Surrogate-model predictions

Crystal	Method	Remark	Work per unit area to separate the interface into two free surfaces [J/m²]
cubic Ir(111) grown on W(100) [Pm-3n]	ML-estimated r²SCAN+rVV10	-	6.3
Pm-3m ZrRu(110) on P21/c La2SiO5(010)	ML-estimated r²SCAN+rVV10	this method failed a lab check: work of separation	1.4